formula, space group, case, functional, remark, result
yttrium oxyfluoride (0001) (rhombohedral oxyfluoride type)–thallium (0001) interface, -, -, ML-r²SCAN+rVV10, this method failed a lab check, work of separation (WoS) 0.32 J m⁻²
orthorhombic Ba29MoO32, "Cmmm, orthorhombic", "point defect La_Ba, in the growth regime where the defect forms most readily", ML-r²SCAN with HSE06 band edges, further charges may be stable, formation energy (EF = Eg/2) -1.34 eV
NdTl6In6, Amm2, (115) surface, ML-DFT-r2SCAN, -, surface energy per unit area 0.42 J m⁻²
tetragonal SrB5Te3Se4, "P4/nmm, tetragonal", -, "an ML model of a calculation of effective masses (r²SCAN on HSE06's structure, without spin-orbit coupling)", -, direction-averaged hole mass 0.86 m_0
single-layer tin monoxide on an aluminum (111) electrode, -, -, ML-r²SCAN+rVV10, -, work per unit area to rigidly separate the interface 0.46 J m⁻²
tetragonal Sr3AgO4, "P4/mmm, tetragonal", -, ML-DFT-r2SCAN, -, ΔHf -2.28 eV per atom
tetragonal Ba5Ag3, "I4/mcm, tetragonal", (001) slab, an ML model of the study of adsorption in HSE06+D4 (starting from r²SCAN's structures), -, ΔE_ads(OH) at the HSE06-D4 level -2.32 eV
"amorphous Ta2O5-SiO2-P2O5-La2O3 (34.7 mol% SiO2, 9.1 mol% P2O5 and 3.3 mol% La2O3, balance Ta2O5)", -, -, ML-r²SCAN with HSE06's shift, a learned potential made the glass; this method failed a lab check, estimated band gap energy by the Tauc method 4.88 eV
orthorhombic AcCuTh2N4, "Cmcm, orthorhombic", point defect As_i, "an ML model of the study of a defect (r²SCAN, against HSE06's band edges)", further charges may be stable, defect formation energy at mid-gap under the most favorable growth conditions 4.13 eV
Pm-3m LuPd(110) on P-6m2 WC(10-10), -, -, ML-r²SCAN+rVV10, this method failed a lab check, work of interfacial separation 3.59 J m⁻²
TiN(001) on TiSi(210) (FeB structure), -, -, ML-r²SCAN+rVV10, this method failed a lab check, work of separation (WoS) 1.65 J m⁻²
tetragonal Sc2FeGeC, "P4/mmm, tetragonal", (001) slab, ML-DFT-r2SCAN, -, work function 4.22 eV
orthorhombic Zn2GaO2(BO3), "Imma, orthorhombic", -, ML-DFT-r2SCAN, -, total (electronic + ionic) dielectric constant 11.6
La3Ga5Si3P2O11, P31c, -, ML-DFT-r2SCAN, -, ΔHf -2.45 eV per atom
"antiferroelectric lead zirconate (100)/cubic rubidium bromide (100) junction, lattice match 2", -, -, ML-r²SCAN+rVV10, this method failed a lab check, work of interfacial separation 0.37 J m⁻²
monoclinic RhCoSe4, "P2/m, monoclinic", -, ML-r²SCAN+rVV10, -, plasma energy 4.02 eV
monoclinic Ta2Cr2C3, "C2/m, monoclinic", "point defect V_C (q = 0), C-rich chemical potentials", ML-DFT-r2SCAN, -, defect formation enthalpy ΔHf 1.61 eV
orthorhombic SrSnTe3, "Pnma, orthorhombic", -, ML-DFT-r2SCAN, -, shear elastic modulus 15.5 GPa
amorphous Te38Sb20Si18Ge17S7, -, -, ML-r²SCAN+D3, a learned potential made the glass, energy of formation per atom 0.02 eV per atom
monoclinic Na2Y2HfSe6, "C2/m, monoclinic", -, ML-r²SCAN+rVV10, without LO-TO splitting, top zone-centre optical mode 223 cm⁻¹
Pm-3m TiTc(100) on F-43m CdTe(110), -, -, ML-r²SCAN+rVV10 with HSE06 band edges, this method failed a lab check, n-type barrier height 0.12 eV
monoclinic LaSmDy2Cu2TiO10, "Pc, monoclinic", -, ML-r²SCAN+U, -, shear elastic modulus 73 GPa
orthorhombic BaSi2O2N2, "Pbcn, orthorhombic", point defect P_Si, ML-r²SCAN with HSE06 band edges, further charges may be stable, charge-state transition level (0/+) referenced to the VBM 4.36 eV
cubic Pt2ZrIn, "Fm-3m, cubic", (110) slab, an ML model of the study of adsorption in HSE06 (starting from r²SCAN's structures), -, hybrid-DFT (HSE06) adsorption energy for *N -0.67 eV